Estimates for ideal, clean interfaces

Crystal & Functional & Work of separation [J/m²] \\
\hline
hexagonal Hf(0001) covered by cubic Pd(111) & ML-estimated r2SCAN+rVV10 & 5.48 \\
tetragonal Cu$_{2}$CdSiTe$_{4}$(110) covered by rhombohedral RbTbS$_{2}$(10$\bar{1}$4) & ML-estimated r2SCAN+rVV10 & 0.52 \\